Estimates for ideal, clean interfaces

Mo₂N(001) [I4₁/amd] on a MgH₂(100) [P4₂/mnm] substrate; surrogate r²SCAN+rVV10 (remark: this method failed a lab check: work of separation); separation work 2.39 J m⁻²
PdCoO₂(01-12) [R-3m] on a FeAl₆(100) [Cmcm] substrate; surrogate r²SCAN+rVV10; separation work 2.81 J m⁻²